Estimates, from a fitted model

For each compound: ML-estimated shear modulus [GPa]; ML-estimated volume per atom [Å³]
Na1.4K0.6S | 15.9, 24.6
LaNi4Si | 55, 14.58
Ti3Si0.14Ge0.86C2 | 134, 12.22
SiN5H11C3 | 6.9, 9.74
Ba2Sn (Fm-3m, cubic) | 10.9, 43.9
Te2CS | 7.8, 26.4
Ca2Pt3 | 47.3, 19.67
Rh2SnTi | 78, 15.32
IMg2O8Ta | 83, 11.22
Ta0.98NbV0.02Cr2O8 | 110, 10.86
ErPSe4 | 16.5, 26.1
CaGa2Gd2O7 (I4/mmm, tetragonal) | 78, 12.12
Fe2Nd2O7Sr | 74, 12.74
Ba10S7Se3 | 25.5, 33.4
MnNiY2 | 27.6, 21.5
CGe3Sn2Ti2 | 52, 17.46